# Machine-learning estimates for known or invented materials

[ML-DFT (r2SCAN)] tsumoite (bismuth monotelluride): lowest principal unscreened plasma frequency = 0.75 eV
[ML-DFT (r2SCAN)] Ga9Cu2Be [P-1]: lowest principal unscreened plasma frequency = 6.11 eV
[ML-DFT (r2SCAN)] ZnPdIrSc [Pmmm]: lowest principal unscreened plasma frequency = 3.35 eV
[ML-DFT (r2SCAN)] Mg3InNi [C2/m]: lowest principal unscreened plasma frequency = 4.19 eV
[ML-DFT (r2SCAN)] V4Ge5Ru [P4/mmm]: lowest principal unscreened plasma frequency = 2.06 eV
[ML-DFT (r2SCAN)] tricopper silicide [Immm]: lowest principal unscreened plasma frequency = 7.11 eV
[ML-DFT (r2SCAN)] Pt2Sc2La [I4/mmm]: lowest principal unscreened plasma frequency = 3.14 eV
[ML-DFT (r2SCAN)] InCu4Sn2Ge3 [P-4m2]: lowest principal unscreened plasma frequency = 5.55 eV
[ML-DFT (r2SCAN)] Ga3Fe2Ti3 [R-3m]: lowest principal unscreened plasma frequency = 2.60 eV
[ML-DFT (r2SCAN)] Ru2Ir10YLa11 [Cc]: lowest principal unscreened plasma frequency = 1.92 eV
[ML-DFT (r2SCAN)] Fe8Zr3Si [R3m]: lowest principal unscreened plasma frequency = 2.15 eV
[ML-DFT (r2SCAN)] Ni3AuZn4 [I4/mmm]: lowest principal unscreened plasma frequency = 5.63 eV
[ML-DFT (r2SCAN)] Hf4SiN2 [Cmcm]: lowest principal unscreened plasma frequency = 2.44 eV
[ML-DFT (r2SCAN)] LiIrSb [P4/nmm]: lowest principal unscreened plasma frequency = 3.50 eV
[ML-r2SCAN+rVV10] Y6PTe5 [C2/m]: lowest principal unscreened plasma frequency = 2.09 eV
[ML-DFT (r2SCAN)] Sr4GaIn3 [P4/mmm]: lowest principal unscreened plasma frequency = 4.71 eV
[ML-DFT (r2SCAN)] Ir4NiMn3 [Pmmm]: lowest principal unscreened plasma frequency = 3.97 eV
[ML-DFT (r2SCAN)] InBiBaRbO6 [F-43m]: lowest principal unscreened plasma frequency = 1.53 eV
[ML-DFT (r2SCAN)] Ag4Zr [I4/mmm]: lowest principal unscreened plasma frequency = 4.59 eV
[ML-DFT (r2SCAN)] InFeGe3 [C2/m]: lowest principal unscreened plasma frequency = 2.27 eV
[ML-DFT (r2SCAN)] Sc9InLa2 [P4/mmm]: lowest principal unscreened plasma frequency = 1.57 eV
[ML-DFT (r2SCAN)] SrAg2As2 [C2/m]: lowest principal unscreened plasma frequency = 1.72 eV
[ML-DFT (r2SCAN)] RuIrMg4Ti2 [Amm2]: lowest principal unscreened plasma frequency = 2.43 eV
[ML-DFT (r2SCAN)] Ni6MgSi6 [P6/mmm]: lowest principal unscreened plasma frequency = 2.88 eV